Estimates, from a fitted model

# ML-estimated band gap [eV]; ML-estimated bulk modulus [gigapascals]; ML-estimated Debye temperature [K]; ML-estimated room-temperature thermal conductivity [W/(cm K)]; ML-estimated formation enthalpy per atom [eV per atom]
Al0.02Be5In0.98GaSe8, 2.81, 60, 315, 0.0493, -0.8
ScN5Ge3, 3.31, 172, 601, 0.133, -0.63
Ca0.1Cu1.9Nb4O11, 1.96, 132, 421, 0.0217, -2.5
CsTi0.73W1.27O6, 3.26, 75, 327, 0.0136, -2.6
Lu0.99Ce0.01PO4, 8.74, 173, 494, 0.090, -3.4
SnS1.8Se0.2, 1.94, 32.5, 230, 0.0277, -0.52
CdRbSbSe3, 1.75, 19.2, 147, 0.0053, -0.71
Si0.7Sn0.3, 0.77, 76, 394, 0.253, 0.05
BaFe1.94Ni0.06Se3, 0.21, 33.1, 197, 0.0139, -1.0
Sr3H4C4Cl4O4, 5.43, 33.1, 292, 0.0124, -1.6
Gd2GeHf2O11Zr, 5.04, 179, 448, 0.0191, -3.5
Li2B3.99Cr0.01O7, 6.03, 40.1, 624, 0.0357, -2.7
Hf0.95Zr0.05S2, 1.91, 38.3, 232, 0.063, -1.8
V0.72P1.28PbO6, 2.81, 58, 335, 0.0156, -2.2
ZnYRbS3, 3.29, 33.8, 252, 0.0160, -1.8
AgNb3Bi4O12, 2.66, 98, 311, 0.0111, -1.9
LiAl0.71In0.29Te2, 2.31, 30.3, 194, 0.0257, -0.79
RbOsO3, 0.19, 87, 305, 0.0485, -1.5
TaYCa2O6, 4.67, 150, 494, 0.0287, -3.5
AgNd2CsSe4, 1.75, 42.5, 193, 0.0094, -1.7
Mg0.92Al0.06Ga1.94O4, 5.50, 186, 625, 0.101, -2.6
Lu2Li2SiS6, 3.47, 51, 294, 0.0158, -1.7
K2CdTi3O8, 3.50, 83, 420, 0.0180, -2.8
Al0.5B0.5H3, 4.99, 24.7, 615, 0.074, 0.01
NaLiP0.05As1.95S4, 2.17, 23.5, 246, 0.0121, -0.68
Ga1.72Sb0.28Te0.015, 0.74, 53, 241, 0.120, -0.07
CrCuSbSe3, 0.70, 49.4, 220, 0.0103, -0.44
Cs0.1K0.9AsSe2, 1.81, 15.3, 155, 0.0086, -0.67
Cd2Cs2Te3O12, 2.82, 85, 305, 0.0183, -1.4
CeNa2P2, 0.98, 43.3, 311, 0.0306, -1.0
CuK2Li2O5, 1.69, 39.6, 344, 0.0215, -1.3
CsZn0.2W1.8O6, 3.41, 68, 271, 0.0154, -2.3